Predictions of a model fitted to DFT for real and hypothetical materials:

With ML-r2SCAN, we obtain for AgHgAsS3 (Cc) an E_f of -0.18 eV per atom.
With ML-r2SCAN, we obtain for a film of ScIr on AlGaSb2 (001) a specific interface energy γi of 0.53 J/m2.
Calculations on the (102) facet of MnGeZr2 (I41/amd, No. 141) with ML-r2SCAN yield a workfunction of 3.70 eV.
With ML-r2SCAN+U and HSE06, we obtain for MnTaMoO6 (P42nm) a static dielectric constant of 52.1.
Calculations on RhIn on SiGe(110) with ML-r2SCAN yield a specific interface energy γi of 0.18 J/m2.
Calculations on C19H12N2O2 (C2221, No. 20) (at 300 K) with ML-r2SCAN yield a lattice thermal conductivity κl in the absence of isotopic disorder of 1.58 W/m·K.
Calculations on Sr0.5Pb0.5TiO3/SrTiO3 (substrate: PrScO3(001)) with an ML model of a dielectric-dependent hybrid+SOC (remark: this method failed a lab check) yield a valence-band offset (first layer minus the second layer) of 0.60 eV.
Calculations on the (101) surface of BaCd2As2 (I4/mmm) (from the bulk band edges) with ML-r2SCAN yield an ionization energy of 3.92 eV.
With ML-r2SCAN, we obtain for NiCrC (Pmm2, No. 25) a predicted band gap of 0.00 eV.
With ML-HSE06, we obtain for SnInBaAsO2 (Pmc21, No. 26) an ε_inf of 6.57.
With ML-r2SCAN, we obtain for the (01-12) facet of Mg32TeSe25S6 (R3m, No. 160) a surface energy γ of 0.56 J/m2.
With ML-HSE06, we obtain for SnZr3O8 (I-42m, No. 121) an ε_inf of 4.62.
With ML-r2SCAN+rVV10, we obtain for melt-quenched amorphous Ta–Sb–Se (33 at.% Ta, 31 at.% Sb and 36 at.% Se) (remark: a learned potential made the glass) a material density of 8.30 g cm⁻³.
With ML-r2SCAN, we obtain for the Cu_Zn–Zn_Cu double antisite in Cu2Ga3Zn6LiSe12 (I4/mmm, No. 139) (charge: 0) an antisite pair formation energy (nearby sites) of -0.01 eV.
Calculations on melt-quenched amorphous SiMgLaON (20.2 at.% Si, 11.7 at.% Mg, 8.5 at.% La, 49.5 at.% O and 10.1 at.% N) with ML-r2SCAN+rVV10 (remark: a learned potential made the glass) yield a ΔEf of -2.84 eV per atom.
With ML-r2SCAN, we obtain for the (11-21) surface of Mn2Fe3Zn (P-3m1) a workfunction of 4.06 eV.
With ML-r2SCAN+rVV10, we obtain for melt-quenched amorphous tin hafnium oxide (Sn0.72Hf0.28O2) (remark: a learned potential made the glass) an E of 134 GPa.
Calculations on HgMgLi2 (F-43m, No. 216) with ML-r2SCAN yield a compression modulus of 35.3 GPa.
With ML-r2SCAN, we obtain for melt-quenched amorphous zirconium yttrium hafnium oxide (Y/(Zr+Y+Hf) = 0.23, Hf/(Zr+Y+Hf) = 0.23) (remark: a learned potential made the glass) a zero-frequency dielectric constant of 21.9.
With an ML model of the study of adsorption in HSE06+D4 (starting from r2SCAN's structures), we obtain for the (0001) facet of Ni6Tm5S8 (P-31c, No. 163) a ΔE_H* (HSE06+D4) of -0.59 eV.
Calculations on Re(0001) on CaWO4(112) (scheelite structure) with ML-r2SCAN+rVV10 (remark: this method failed a lab check) yield an interfacial work of separation of 1.00 J/m2.
With ML-r2SCAN, we obtain for Cu in Ti at 600 K a GB segregation free energy of -0.40 eV.
Calculations on HgOLiF (C2/m, No. 12) with ML-r2SCAN+rVV10, averaged at 300 K yield a ⟨mh*⟩ of 1.98 m_0.
With ML-HSE06+SOC, we obtain for AlP0.3125Sb0.6875/Zn0.3125Cd0.6875S on GaAs0.3125Sb0.6875(001) (remark: this method failed a lab check) a conduction-band offset (second layer minus the first layer) of -0.73 eV.
With ML-r2SCAN, we obtain for Pd8Cu5GaCr2Ta (P2/m, No. 10) a predicted band gap of 0.00 eV.
Calculations on migration of the O vacancy in Al6Pt5O12 (P-62m, No. 189) (path: the easiest) with ML-r2SCAN on a learned potential's paths yield a migration barrier of 2.81 eV.
Calculations on AuV on amorphous HfSiO4 with 4.5 O/nm² between them with ML-r2SCAN (remark: a learned potential made the glass) yield a work of separation with slabs frozen at the interface geometry of 1.49 J/m2.
Calculations on the monolayer GeSe/Bi (0001) interface with ML-r2SCAN+rVV10 with HSE06 band edges (remark: this method failed a lab check) yield an n-type barrier height of 0.96 eV.
Calculations on KPrNb2O7 (Imma) with ML-r2SCAN yield an electron effective mass m* of 0.68 m_0.
With ML-r2SCAN+rVV10, we obtain for Se and S on each other's sites in NiPt2Se7S11 (P21) (charge: 0) an antisite pair formation energy (nearby sites) of 0.01 eV.
Calculations on Mn5V3Zr4 (Amm2, No. 38) with ML-r2SCAN yield a compression modulus of 89 GPa.
Calculations on the monolayer MoSe2/Bi (01-12) interface with ML-r2SCAN+rVV10 yield an unrelaxed interfacial cleavage energy of 0.36 J/m2.